Calculated results with some random noise added

approximate HSE06 predicts that a nearest-neighbor pair of an extra, interstitial hydrogen atom and a tantalum atom occupying a hafnium site in monoclinic HfO2 in P21/c has a binding energy (attraction positive) for Ta_Hf(0) + H_i(-1) → Ta_Hf–H_i(-1) of 0.22 eV.